Estimated by a model fitted to DFT

α-Al2O3 in R-3c, Sn on Al's site next to interstitial K | ML-HSE06 hybrid DFT | complex binding energy (energy cost of separating the pair) for neutral pair from neutral constituents: 3.21 eV
ferroelectric orthorhombic HfO2, (Sc_Hf–As_Hf) defect complex | estimated HSE06 hybrid DFT | complex binding energy (energy cost of separating the pair) for Fermi energy at the conduction band edge: -0.21 eV
alpha-GaN, (Fe_i–Mo_Ga) defect complex | ML-HSE06 hybrid DFT | complex binding energy (energy cost of separating the pair) for (Mo_Ga–Fe_i)^{+3} formed from Mo_Ga^{+2} + Fe_i^{+1}: -0.64 eV
4H-CSi, substitutional vanadium impurity at the Si site next to a substitutional Ti impurity at the Si site | estimated HSE06 hybrid DFT | complex binding energy (energy cost of separating the pair) for (Ti_Si–vanadium_Si)^{-1} formed from Ti_Si^{0} + vanadium_Si^{-1}: 0.19 eV